These calculated values have been blurred a little, so none is exact

Within approximate HSE06, La on Hf's site next to N on O's site in m-HfO2 (remark: La_Hf–N_O(+1) has rearranged away from the named sites; the host may rearrange around La_Hf–N_O(+1); La_Hf–N_O(0) has rearranged away from the named sites; the host may rearrange around La_Hf–N_O(0)) is found to have a transition level for +1/0 relative to the VBM of 2.14 eV.
Within approximate HSE06, a nearest-neighbor pair of nitrogen at an oxygen site and substitutional fluorine on the oxygen sublattice in C-type Y2O3 is found to have an energy of the +1/0 transition below the conduction band bottom of 3.5 eV.